A fitted model's guesses for possibly hypothetical materials (not first-principles results)

ML-r2SCAN meta-GGA run on amorphous Si-Al-Y-O-N (cation ratio Si:Al:Y = 54.5:40.5:5, N/(N+O) = 0.17) (remark: a learned potential made the glass) finished: ΔE_f = -2.7 eV atom⁻¹
ML-r2SCAN meta-GGA run on amorphous Sr61Se39 oxide (remark: a learned potential made the glass) finished: ΔE_f = -2.4 eV atom⁻¹
ML-r2SCAN meta-GGA run on amorphous Sr62Si26Al12 oxide (remark: a learned potential made the glass) finished: ΔE_f = -3.2 eV atom⁻¹
ML-r2SCAN meta-GGA run on amorphous Ta-Y-O-N (cation ratio Ta:Y = 53:47, N/(N+O) = 0.27) (remark: a learned potential made the glass) finished: ΔE_f = -2.7 eV atom⁻¹
ML-r2SCAN meta-GGA run on amorphous Al72Si19Mg9 oxide (remark: a learned potential made the glass) finished: ΔE_f = -3.1 eV atom⁻¹
ML-r2SCAN meta-GGA run on amorphous Al-Si-Ta-O-N (cation ratio Al:Si:Ta = 39:34:27, N/(N+O) = 0.25) (remark: a learned potential made the glass) finished: ΔE_f = -2.5 eV atom⁻¹
ML-r2SCAN meta-GGA run on amorphous Si-Ta-Mg-O-N (cation ratio Si:Ta:Mg = 47:28:25, N/(N+O) = 0.2) (remark: a learned potential made the glass) finished: ΔE_f = -2.5 eV atom⁻¹
ML-r2SCAN+D3 run on amorphous Ga–Te–Se (19 at.% Ga, 9 at.% Te and 72 at.% Se) (remark: a learned potential made the glass) finished: ΔE_f = -0.2 eV atom⁻¹
ML-r2SCAN meta-GGA run on amorphous As48Y45Sc7 oxynitride with 27% N (remark: a learned potential made the glass) finished: ΔE_f = -2.4 eV atom⁻¹
ML-r2SCAN meta-GGA run on amorphous Si0.61Al0.23La0.16Ox (remark: a learned potential made the glass) finished: ΔE_f = -3.1 eV atom⁻¹
ML-r2SCAN meta-GGA run on amorphous Mg63Y37 oxide (remark: a learned potential made the glass) finished: ΔE_f = -3.1 eV atom⁻¹
ML-r2SCAN+D3 run on amorphous Ge–Sb–Se (31 at.% Ge, 7 at.% Sb and 62 at.% Se) (remark: a learned potential made the glass) finished: ΔE_f = -0.2 eV atom⁻¹